Approximate values from a learned model for materials that may not exist (not first-principles results)

Calculations on Y2NiB3PIr4 (Fmmm) with ML-r2SCAN yield a density of 12 g/cm³. Calculations on InCdAgSe₃ (Cc) (at a temperature of 300 K) with ML-r2SCAN+rVV10 yield a lattice thermal conductivity (c) of 0.7 W/(m K).